Surrogate-model predictions for known or invented materials (not first-principles results):

Task: estimate the ML-r2SCAN meta-GGA result for Ir3Mg2Sb3O14 [R-3m].
Answer: m_h* 3.22 m_e